Output of a DFT surrogate for real and hypothetical materials (not first-principles results)

[ML-r2SCAN+U+rVV10] Rb8Zr3Ni2Cl12F12 (P21): energy of the next same-spin conduction band above the lowest conduction band = 0.02 eV
[ML-r2SCAN+U] La3MoS6 (R-3): energy of the next same-spin conduction band above the lowest conduction band = 0.07 eV
[ML-r2SCAN] Cu₂Bi₂O₅ (P1̄): energy of the next same-spin conduction band above the lowest conduction band = 0.03 eV
[ML-r2SCAN] Mg₃GdLi₁₈SrF₂₉ (Cm): energy of the next same-spin conduction band above the lowest conduction band = 0.02 eV
[ML-r2SCAN] CuDy₃GeSe₇ (P6₃): energy of the next same-spin conduction band above the lowest conduction band = 0.28 eV
[ML-r2SCAN] Ni₂Pr₂Ca₃Ge₃P₄O₂₃ (C2): energy of the next same-spin conduction band above the lowest conduction band = 0.04 eV
[ML-r2SCAN+rVV10] Co₂Th₃Cs₇SbBr₂₆ (C2/m): energy of the next same-spin conduction band above the lowest conduction band = 0.30 eV
[ML-r2SCAN+U] Mo₂ScO₄ (Fd3̄m): energy of the next same-spin conduction band above the lowest conduction band = 0.05 eV
[ML-r2SCAN+U] Na9PuU6O16F7 (Cmcm): energy of the next same-spin conduction band above the lowest conduction band = 0.01 eV
[ML-r2SCAN+rVV10] C₈H₇EuO₉Se (P1̄): energy of the next same-spin conduction band above the lowest conduction band = 0.02 eV
[ML-r2SCAN+U] ReMgCrO₆ (Pnma): energy of the next same-spin conduction band above the lowest conduction band = 0.02 eV
[ML-r2SCAN+rVV10] Sn7H12Br3CuNO (P-1): energy of the next same-spin conduction band above the lowest conduction band = 0.21 eV